Surrogate-model predictions

α-Al2O3, Br_O-V_O / estimated HSE06 hybrid DFT (remark: shallow levels aren't counted) / transition level above valence band (+1/0): 6.75 eV
monoclinic ZrO2 in P21/c, Ba on Zr's site next to C on O's site / ML-predicted HSE06 hybrid DFT / binding energy (positive if they attract) (Ba_Zr(-2) + C_O(0) → Ba_Zr–C_O(-2)): 1.13 eV
beta-Ga2O3 in C2/m, F on O's site next to interstitial Cr / estimated HSE06 hybrid DFT / binding energy (positive if they attract) (F_O(+1) + Cr_i(+3) → F_O–Cr_i(+4)): -1.11 eV
α-GaN, Fe_Ga-Hf_Ga / estimated HSE06 hybrid DFT / binding energy (positive if they attract) (between neutral defects): 1.14 eV
4H-SiC in P63mc, Sb on C's site next to a vacancy of C / ML-estimated HSE06 hybrid DFT (remark: shallow levels aren't counted) / transition level above valence band (+3/+1): 1.07 eV
diamond cubic Si in Fd-3m, Se_Si-H_i / surrogate HSE06 hybrid DFT / binding energy (positive if they attract) (Se_Si(0) + H_i(+1) → Se_Si–H_i(+1)): 1.77 eV
cubic CaF2, As_Ca-Mn_Ca / ML-HSE06 hybrid DFT (remark: shallow levels aren't counted) / transition level below conduction band (-1/-2): 2.63 eV
ordered ferroelectric Hf0.5Zr0.5O2 in Pc, Ga_i migration, -1 charge state / ML-estimated HSE06 hybrid DFT / migration barrier: 1.26 eV
baddeleyite-type HfO2, Se_O-Y_Hf / ML-HSE06 hybrid DFT / binding energy (positive if they attract) (between neutral defects): 1.63 eV
zinc-blende GaP in F-43m, Ta_i migration, +1 charge state / ML-estimated HSE06 hybrid DFT / migration barrier: 1.5 eV
zircon-type HfSiO4, Cl_i-Cu_i / estimated HSE06 hybrid DFT (remark: shallow levels aren't counted) / transition level above valence band (0/-2): 6.03 eV
cassiterite (SnO2), Si_O-Na_i / estimated HSE06 hybrid DFT / binding energy (positive if they attract) (Si_O(0) + Na_i(+1) → Si_O–Na_i(+1)): 0.39 eV
bixbyite In2O3, Ca_In-Cl_i / estimated HSE06 hybrid DFT / binding energy (positive if they attract) (between neutral defects): 2.8 eV
zinc-blende InP in F-43m, Lu on In's site next to interstitial Fe / estimated HSE06 hybrid DFT / binding energy (positive if they attract) (between neutral defects): 0.15 eV
Si2N2O in Cmc2_1, Ge_Si-O_N / ML-HSE06 hybrid DFT / binding energy (positive if they attract) (Ge_Si(-2) + O_N(-1) → Ge_Si–O_N(-3)): 0.14 eV
zinc-blende SiGe in F-43m, P on Si's site next to Ta on Ge's site, an ordered alloy / surrogate HSE06 hybrid DFT (remark: shallow levels aren't counted) / transition level above valence band (+1/0): 0.79 eV
2H-WS2 in P63/mmc, Re on W's site next to Sc on W's site / ML-HSE06 hybrid DFT / binding energy (positive if they attract) (between neutral defects): 1.63 eV
rutile TiO2 in P4_2/mnm, F_i migration, -1 charge state / estimated r2SCAN meta-GGA / migration barrier: 0.61 eV
α-quartz GeO2 in P3_121, Mg_Ge-K_i / ML-HSE06 hybrid DFT / binding energy (positive if they attract) (Fermi level at the conduction band's bottom): 1 eV
h-BN in P63/mmc, Ta on B's site next to interstitial C / ML-predicted HSE06 hybrid DFT / binding energy (positive if they attract) (Ta_B(0) + C_i(-2) → Ta_B–C_i(-2)): 2.75 eV
alpha-quartz SiO2, As_O-Cd_Si / ML-HSE06 hybrid DFT / binding energy (positive if they attract) (As_O(+2) + Cd_Si(+1) → As_O–Cd_Si(+3)): 6.93 eV
zinc-blende ZnSe in F-43m, Pt_i migration, +2 charge state / surrogate HSE06 hybrid DFT / migration barrier: 0.82 eV
c-BAs, V_As-Fe_i / surrogate HSE06 hybrid DFT / binding energy (positive if they attract) (v_As(0) + Fe_i(+1) → v_As–Fe_i(+1)): 2.54 eV
bixbyite Sc2O3 in Ia-3, Sn_i migration, neutral / ML-predicted r2SCAN meta-GGA / migration barrier: 1.2 eV